Neural-network predictions for real and hypothetical materials

## BiTbO2F2 (space group P4mm)
ML-r²SCAN+rVV10 results
E-modulus: 129 GPa

## Pb(111) on an YF3(010) substrate
ML-r²SCAN+rVV10 results
remark: this method failed a lab check
work of adhesion Wad (at most 2γ_metal): 0.26 J/m2

## AgPd2S4 (space group Fd-3m)
ML-DFT (r2SCAN) results
wavelength of the reflectance dip: 482 nm

## Ga4BeMn3Zr2Se14 (space group P1)
ML-r²SCAN+rVV10 results
Curie–Weiss temperature: -152 K

## TaSbTe2O11 (space group Pmmn)
ML-r²SCAN+rVV10 shifted to the HSE06 gap results
theoretical maximum power conversion efficiency of a 0.5 μm thick solar cell from direct absorption: 0 %

## Pt3Sr8Se (space group R-3m)
ML-r²SCAN+rVV10 results
33 component of the elastic stiffness tensor in Voigt notation: 31 GPa

## TaTi2Te6 (space group C2/m)
ML-r²SCAN+rVV10 results
E-modulus: 49 GPa

## Hg4CuAg (space group P2_1/c)
ML-r²SCAN+U results
spontaneous magnetization: 0.02 T